ML estimates for possibly hypothetical materials (not first-principles results).

When nickel tungstate (010) on top of bismuth indate (110) is calculated with ML-r2SCAN+rVV10 with HSE06 band edges, the barrier height for holes going from NiWO$_4$ to BiInO$_3$ is -0.64 eV. When C$_{10}$H$_{10}$N$_2$O$_7$S$_2$Mg$_2$ (C2/c) is calculated with ML-HSE06 hybrid DFT, the estimated energy gap is 3.90 eV. When VNdBa$_2$O$_6$ (C2/m) is calculated with ML-r2SCAN meta-GGA, the electron effective mass m* is 1.01 m_e. When titanium (10$\bar{1}$0) on cadmium diarsenide (110) is calculated with ML-r2SCAN+rVV10 with HSE06 band edges (remark: this method failed a lab check), the Schottky barrier Φ$_n$ is 0.13 eV. When a GaAsSb (Sb content 56.25%)/AlAsSb (Sb content 93.75%) heterostructure grown on InP(001) is calculated with ML-HSE06 with spin–orbit coupling (remark: this method failed a lab check), the barrier height for electrons going from GaAs$_{0.4375}$Sb$_{0.5625}$ to AlAs$_{0.0625}$Sb$_{0.9375}$ is 0.32 eV. When Sc$_{10}$P$_2$Be$_4$HgSi$_8$Te$_4$ (C2/m) is calculated with ML-r2SCAN+rVV10, the ΔE$_f$ is -0.90 eV atom⁻¹. When melt-quenched amorphous Si–Ta–Y–O–N (16.5 at.% Si, 12.5 at.% Ta, 7.7 at.% Y, 37.9 at.% O and 25.3 at.% N) is calculated with ML-r2SCAN meta-GGA (remark: a learned potential made the glass), the formation energy E$_f$ is -2.29 eV atom⁻¹. When the point defect $\mathrm{Ho_{Y}}$ in YLaTe$_3$ (Cmcm) (under the most favorable growth conditions for the defect) is calculated with ML-r2SCAN+rVV10 with HSE06 band edges (remark: further charges may be stable), the defect formation energy E^f for a mid-gap Fermi level is 0.07 eV. We ran ML-r2SCAN+U and HSE06 on Ni$_6$Y$_2$Ba$_2$GeO$_{14}$ (P$\bar{1}$) and found that its static dielectric constant is 15.3. We ran ML-r2SCAN+rVV10 on an iridium (111) contact to ML gallium telluride and found that its energy per unit area to separate the interface into unrelaxed slabs is 1.23 J/m2. We ran ML-r2SCAN meta-GGA on Au$_2$TaNaC$_6$ (Pmm2) and found that its bulk modulus K is 89 GPa. We ran ML-r2SCAN with HSE06's shift on amorphous Si91Zr9 oxynitride with 41% N (remark: a learned potential made the glass; this method failed a lab check) and found that its estimated Tauc band gap is 4.02 eV.